Approximate values from a learned model for possibly hypothetical materials.

According to an ML model of the study of adsorption in HSE06+D4 (starting from r2SCAN's structures), the (1 3 0) surface of monoclinic ZrTa5C6 (space group C2/m) has an adsorption energy E_ads of OH calculated using HSE06 with the D4 dispersion correction of -0.87 eV.